LaIF$_2$ [R$\bar{3}$m] / ML-r2SCAN / formation energy from the elements -3.6 eV/atom
Im-3m Fe(110) on P4/mmm BaNb4O6(001), fit 2 / ML-r2SCAN+rVV10 (remark: this method failed a lab check) / W$_{sep}$ 1.9 J/m2
ZnSi$_4$O$_9$ [P$\bar{6}$c2], silicon monovacancy / ML-r2SCAN with HSE06 band edges (remark: further charges may be stable) / donor level (+1/0) above E$_v$ 1.5 eV
KBaF₄ [P2/c] / ML-r2SCAN+U and HSE06 / static ε$_r$ 8